This document contains no calculations or measurements, only machine-learned estimates of what each named method would give. Some random noise has been added.

If estimated HSE06 is used for substitutional Re on the Ge site and Y at a site normally held by Ge on neighbouring sites in germanium, the resulting pair dissociation energy (energy needed to split the neutral pair into isolated neutral defects) is 1.67 eV.
The estimated HSE06 prediction for the defect-defect binding energy of a defect pair in hexagonal La2O3 with substitutional Cu on the La site next to a vacant O site (remark: all defects neutral) is 5.1 eV.
The estimated r2SCAN+rVV10 functional places the relaxed film-substrate work of separation for the interface between Al3Sc(111) and ZrC(001) (rock salt structure) containing 6.8e14 F atoms per square centimetre (remark: this method has passed no lab check, and failed one on pairs that react) at 1.4 J/m2.
Within estimated r2SCAN, the dopant segregation energy (best interface site relative to the semiconductor interior, negative if the interface is preferred) for vanadium at an interstitial site where HfGe2 meets Ge(001) (remark: an idealized interface) comes to -2.2 eV.
Estimated r2SCAN predicts the relaxed work of separation (cost per unit area of detaching the film, with the impurity on the more favourable face) for a film of Ni(001) on TaN(001) (rock salt structure) with a sheet density of 1.0e15 Cl atoms per cm² at the interface (remark: not checked against measurements) to be 0.8 J/m2.
For the first-neighbour pair formed by a single Hf interstitial and Mn at a site normally held by Ge in SiGe, we find the estimated HSE06 complex binding energy (sum of the two neutral formation energies minus that of the neutral pair) to be about 2.8 eV.
The estimated HSE06 number for the pair dissociation energy (energy needed to split the neutral pair into isolated neutral defects) of Mn at a site normally held by B in the first coordination shell of one As atom in place of a host N atom in cubic BN is about 0.6 eV.
For the segregation energy (minimum dopant energy over interface sites minus its energy within the semiconductor) for a substitutional Al atom at the Zr2Si/SiGe(110) interface (remark: an idealized interface), the estimated r2SCAN value is -0.75 eV.
With estimated HSE06, the binding energy for the nearest-neighbour pair of the H_O substitutional defect and interstitial Na in Al2O3 (R-3c) (remark: all defects neutral) is about 3.2 eV.
Evaluating the interfacial segregation energy (energy at the preferred interface site, taking the semiconductor interior as zero) for the Ti_i defect at the CoSi2 (fluorite type)/Ge(111) interface (remark: an idealized interface) with estimated r2SCAN gives -2.96 eV.
Within the estimated r2SCAN approximation, the interface segregation energy (lowest-energy interface site minus semiconductor bulk site) for PtGe2 on Si(110) with S on the Si sublattice at the interface (remark: an idealized interface) takes the value -2.6 eV.
The entry for an interstitial Ti atom next to Cr at an interstitial site in SnO2 (P42/mnm) records the estimated HSE06 neutral-pair binding energy as 1.0 eV.
Using estimated r2SCAN, we find that the dopant segregation energy (best interface site relative to the semiconductor interior, negative if the interface is preferred) for the Na_i defect in the interfacial region of Ti/Ge(110) (remark: an idealized interface) is -0.99 eV.
Density functional theory with estimated HSE06 puts the binding energy (neutral pair relative to its separate neutral parts, positive if bound) for a single Br atom replacing S paired with the N interstitial at nearest-neighbour distance in bulk 2H-WS2 at about -0.05 eV.
The estimated HSE06 result for the pair dissociation energy (energy needed to split the neutral pair into isolated neutral defects) of the vanadium-on-Ge substitution with a single Sc atom replacing Ge as its nearest neighbour in SiGe, ordered as zinc blende (the real alloy is random) is 1.48 eV.
Here the segregation energy per dopant atom for a single W interstitial at the boundary between Si(001) and a film of Ca5Ge3 (remark: an idealized interface) is given by estimated r2SCAN as -1.3 eV.
